glassy Fe$_{68}$Mn$_6$Mo$_4$B$_{22}$ by ML-r2SCAN (remark: a learned potential made the glass) -> formation energy per atom (E$_{form}$) 0.05 eV atom⁻¹